# ML estimates for known or invented materials (not calculations)

CaNb4O9 (space group No. 85); ML-PBEsol+U; static permittivity 13.8
O4RuY (space group No. 2); ML-r²SCAN and HSE06; static permittivity 24.6
potassium magnesium chloride (KMgCl3) (space group No. 1); ML-r²SCAN; static permittivity 7.4
InLa3O6 (space group No. 36); ML-r²SCAN; static permittivity 17.5
Br6NaSr2Tl (space group No. 12); ML-r²SCAN+rVV10; static permittivity 7.7
Cd2Si3Au4S10 (space group I-42m); ML-r²SCAN; static permittivity 8.0
C6H10O3 (space group No. 145); ML-r²SCAN; static permittivity 3.62
Cr2Ge2S6Sb (space group No. 12); ML-r²SCAN and HSE06; static permittivity 36.0